Calculated results with some random noise added

Within approximate HSE06, sulfur at a carbon site next to sulfur on the carbon site in 4H-SiC in P63mc is found to have a position of the +1/0 level above the VBM of 2.93 eV.
Diffusing Cr interstitials, q = +3 in HfO2 in P21/c (monoclinic, unpaired electrons: 3) was studied in approximate HSE06, where its rate-limiting migration barrier (along [1 0 1]) equals 2.75 eV.